AmCa$_3$O$_6$ in R-3; ML-r²SCAN; electron effective mass m*: 22.6 m_0
TaLiO$_2$ in P6$_3$/mmc, (10-11) surface plane; ML-BEEF-vdW, on RPBE's structures; energy of adsorption E$_{ad}$ of hydrogen at the BEEF-vdW level: -0.56 eV
tetragonal Sn(100) on top of α-B$_6$O(10-11); ML-r2SCAN+rVV10 (remark: this method failed a lab check); work of separation: 2.20 J m⁻²
amorphous Sn51Te39Ni10 oxide; ML-r2SCAN with HSE06's shift (remark: a learned potential made the glass; this method failed a lab check); predicted Tauc-plot optical bandgap: 3.08 eV
In$_4$Si$_6$Ni$_6$Ag$_2$Au$_3$ in Pm; ML-revTPSS; heat of formation: -0.26 eV per atom
Fe$_{29}$Ag$_6$S$_{65}$ glass; ML-r²SCAN (remark: a learned potential made the glass); static k value: 14.9
AsPS$_5$ in P2$_1$2$_1$2$_1$, (010) surface plane; ML-r2SCAN+rVV10; ionisation energy: 6.35 eV
AlSO₄F in C2/c; ML-r²SCAN; bulk modulus B$_0$: 83 GPa
PbSn$_{0.25}$Ti$_{0.75}$O$_3$–La$_{0.5}$Bi$_{0.5}$Al$_{0.25}$Sc$_{0.75}$O$_3$ heterointerface, coherently strained to (001)-oriented SrTiO$_3$; an ML model of a dielectric-dependent hybrid+SOC (remark: this method failed a lab check); conduction band offset ΔE$_c$ (positive if lower in PbSn$_{0.25}$Ti$_{0.75}$O$_3$): 1.03 eV
amorphous Ge48P52; ML-r2SCAN with HSE06's shift (remark: a learned potential made the glass; this method failed a lab check); predicted Tauc-plot optical bandgap: 0.86 eV
PtIr$_4$ in Immm; ML-r²SCAN; electrical resistivity at 300 K: 7.6 micro-ohm cm
GaN (gallium(III) nitride) in F-43m, interstitial gallium (Ga$_\text{i}$); ML-HSE (remark: further charges may be stable); transition level ε(0/+) measured from the VBM: 3.02 eV
Mn$_3$Fe$_2$C$_3$ in C2/m, (113) surface plane; ML-r²SCAN; E$_{vac}$ − E$_F$: 4.42 eV
amorphous Ta73Ba27 oxide; ML-r2SCAN+rVV10 (remark: a learned potential made the glass); E: 68 GPa
cubic BeSe(110) on top of cubic BaS(100); ML-r2SCAN+rVV10 (remark: this method failed a lab check); work of separation: 0.36 J m⁻²
65.9ZrO$_2$-22Al$_2$O$_3$-12.2MgO glass (mol%); ML-r²SCAN (remark: a learned potential made the glass); static k value: 17.3
Ca$_2$Au$_2$MgBa in P-3m1, (10-10) surface plane; ML-r²SCAN; surface energy per unit area: 0.60 J m⁻²
CuNaSe$_2$ in Cccm; ML-GGA-PBEsol; shear modulus G: 13.8 GPa
orthorhombic Ba$_3$P$_4$(110) on top of Fe2P-type Pd$_2$Si(11-21); ML-r2SCAN+rVV10 (remark: this method failed a lab check); work of separation: 1.43 J m⁻²
NaBeP in P4/nmm, interstitial Na; ML-DD-RSH-CAM (remark: further charges may be stable); transition level ε(0/+) measured from the VBM: 2.35 eV
Ba$_{0.5}$Sr$_{0.5}$ZrO$_3$–La$_{0.5}$Y$_{0.5}$LuO$_3$ heterointerface, coherently strained to (001)-oriented SrTiO$_3$; an ML model of a dielectric-dependent hybrid+SOC (remark: this method failed a lab check); valence band offset ΔE$_v$ (positive if lower in La$_{0.5}$Y$_{0.5}$LuO$_3$): -0.98 eV
72.6SiO$_2$-18.5B$_2$O$_3$-8.9P$_2$O$_5$ glass (mol%); ML-r2SCAN+rVV10 (remark: a learned potential made the glass); ΔE$_{form}$: -2.74 eV per atom
TaMgCsO$_4$ in I-4; ML-r²SCAN; static dielectric constant κ: 6.24
Al$_2$NiS$_4$ in Imma, aluminum antisite on the nickel site (Al$_\text{Ni}$); ML-r2SCAN+rVV10 with HSE06 band edges (remark: further charges may be stable); transition level ε(0/+) measured from the VBM: 1.74 eV
K$_3$O$_4$F in Immm; ML-r²SCAN; shear modulus G: 11.3 GPa
Rh$_3$ZnV$_6$Tl$_2$Hf$_{12}$ in P6$_3$/mmc; ML-r²SCAN; plasma frequency ω$_p$: 1.62 eV
Ga$_9$Ni$_2$Ba in P6/mmm; ML-r²SCAN (remark: without LO-TO splitting); top zone-centre optical mode: 303 cm^-1
InGaP$_2$(001)/Tm interface; ML-r²SCAN; interface energy: -3.66 J m⁻²
HgCsAgSiTe$_4$ in I-4, (103) surface plane; ML-r2SCAN+rVV10; surface energy per unit area: 0.34 J m⁻²
amorphous Si86Y10Mg4 oxide; an ML model of a learned potential; dens.: 2.47 g/cm³
C$_4$H$_2$P$_2$OCl$_4$ in P-1; ML-r2SCAN+U; electron effective mass m*: 4.9 m_0
LaLuO$_3$–LaGa$_{0.5}$Y$_{0.5}$O$_3$ heterointerface, coherently strained to (001)-oriented CaHfO$_3$; an ML model of a dielectric-dependent hybrid+SOC (remark: this method failed a lab check); conduction band offset ΔE$_c$ (positive if lower in LaLuO$_3$): -0.20 eV